- Ca11P6S26 (Cm): ML-r²SCAN+rVV10 hole effective mass mp* 2.99 m₀
- ordered Ba0.25Sr0.5Ca0.25Cl2 (P1): ML-r²SCAN+rVV10 hole effective mass mp* 4.3 m₀